Approximate values: calculated results with some random noise added.

Result for a Ga_Cd-Cl_Te pair in zinc-blende cadmium(II) telluride, approximate HSE06 level, binding energy (positive if they attract) (Fermi level at the conduction band's bottom): about 0.5 eV.
Checked the approximate PBE0 transition level above valence band (-1/-2) for a Va_O-Ga_Al pair in corundum (aluminium oxide) and got 7.5 eV.
Evaluating the lowest energy found relative to the nearest pair (charge -3, 4.36 Å apart) for F on O's site next to a vacancy of Si in ZrSiO4 (I41/amd) (remark: F_O–v_Si can rearrange into a lower defect) with approximate r²SCAN gives 2.4 eV.
System: a Sn_Si-P_Si pair in α-quartz silicon(IV) oxide (remark: the host may rearrange around P_Si–Sn_Si(-1)); functional: approximate r²SCAN; binding energy (positive if they attract) (P_Si(-1) + Sn_Si(0) → P_Si–Sn_Si(-1)): 2.2 eV.
For the hole barrier from the lower sheet into the upper of a vertical W0.5Mo0.5Te2/MoTe2 heterostructure of monolayers (remark: this method failed a lab check: barrier for holes), approximate r²SCAN+rVV10 with HSE06 band edges yields -0.5 eV.
